Estimates from a network trained on simulations for known or invented materials:

formula; symmetry; theory; remark; result
glassy silicon yttrium oxynitride (Y/(Si+Y) = 0.04, N/(N+O) = 0.5); -; ML-r²SCAN; a learned potential made the glass; static relative permittivity εr 6.73
MgGa2Hg2Te3S2; P21; ML-r2SCAN+rVV10; -; me* 0.154 m_0